Surrogate-model predictions

formula; case; theory; reaction energy gain for F_O(+1) + Zr_Ge(0) → F_O–Zr_Ge(+1) [eV]
quartz-type GeO2; F-on-O substitution with the Zr-on-Ge substitution as its nearest neighbour; ML-estimated HSE06; 0.6